Estimated by a model fitted to DFT

tetragonal MnPt (001)/cubic Si (110) interface by ML-r2SCAN+rVV10 (remark: this method failed a lab check: work of separation) -> interfacial work of separation 3.52 J/m²
F-43m AlSb(111)A on F-43m GaSb(111)A by ML-r2SCAN+rVV10 -> interfacial work of separation 1.66 J/m²